Compound  Space group  Functional  Result
As3Pd2RuSe12  P2/m  ML-r²SCAN+rVV10  transport spin polarization 5 %
AuVMo6  Cmmm  ML-r²SCAN  single-crystal elastic constant C33 394 GPa
La6BiP2S3  C2/m  ML-r²SCAN+rVV10  longitudinal wave velocity 4.74 km/s
strontium nickel titanium nitride SrNiTi2N4  Cmcm, #63  ML-r²SCAN  root mean square (RMS) electron velocity on the Fermi surface 2.98 ×10⁵ m/s
BiO7PY2  I-4m2, #119  ML-r²SCAN  vibrational part of the static dielectric constant 16.0
strontium rhenium nitride Sr4ReN5  I4, #79  ML-r²SCAN  formation enthalpy with spin-orbit coupling -0.90 eV atom⁻¹
lithium potassium technetium oxide Li2KTcO4  I-4, #82  ML-r²SCAN shifted to the HSE06 gap  Δn at 589 nm 0.185
cadmium niobium protactinium oxide CdNbPaO6  P-31c, #163  ML-r²SCAN  Fröhlich coupling constant α for holes 3.9